Estimated by a model fitted to DFT

Ho(0001) [P6$_3$/mmc] with a MgPd(111) [Pm-3m] overlayer
functional: estimated r²SCAN+rVV10
ideal work of separation: 3.18 J/m2

BaF$_2$(111) [Fm-3m] with a RbI(100) [Fm-3m] overlayer
functional: estimated r²SCAN+rVV10
ideal work of separation: 0.21 J/m2

MgI$_2$(0001) [P-3m1] with a TiAl$_3$(112) [I4/mmm] overlayer
functional: estimated r²SCAN+rVV10
remark: this method failed a lab check: work of separation
ideal work of separation: 0.29 J/m2

Pm-3m LaSn3(100) on Pnma TiSi(110)
functional: estimated r²SCAN+rVV10
ideal work of separation: 1.85 J/m2

PtF$_4$(110) [Fdd2] with an Ag$_2$ZnSiO$_4$(010) [Pc] overlayer
functional: estimated r²SCAN+rVV10
ideal work of separation: 1.5 J/m2

Sr(111) on a wurtzite-type AlN(11−20) substrate
functional: estimated r²SCAN+rVV10
remark: this method failed its lab check
ideal work of separation: 1.39 J/m2

YCuS$_2$(001) [Pnma] with a Ti$_2$O(0001) [P-3m1] overlayer
functional: estimated r²SCAN+rVV10
remark: this method failed a lab check: work of separation
ideal work of separation: 2.2 J/m2

F-43m InP(100) on P4/nmm BiOCl(001)
functional: estimated r²SCAN+rVV10
ideal work of separation: 0.23 J/m2

MgF$_2$(100) [P4$_2$/mnm] with a CuTe(001) [Pmmn] overlayer
functional: estimated r²SCAN+rVV10
remark: this method failed a lab check: work of separation
ideal work of separation: 0.21 J/m2

TiSi$_2$(010) [Cmcm] with a Pd$_7$Se$_2$(10-1) [P2$_1$/c] overlayer
functional: estimated r²SCAN+rVV10
ideal work of separation: 3.5 J/m2

P63/m Nb3Te4(10-10) on R-3 Pd20Te7(11-20)
functional: estimated r²SCAN+rVV10
ideal work of separation: 1.42 J/m2

ZnGa$_2$Se$_4$(100) [I-4] with an IrO$_2$(101) [P4$_2$/mnm] overlayer
functional: estimated r²SCAN+rVV10
remark: this method failed a lab check: work of separation
ideal work of separation: 0.58 J/m2